# A fitted model's guesses for real and hypothetical materials

Q: What does ML-HSE06 hybrid DFT give for Cr2Pu4O11 [I4/mcm]?
A: The optical dielectric constant is 5.75.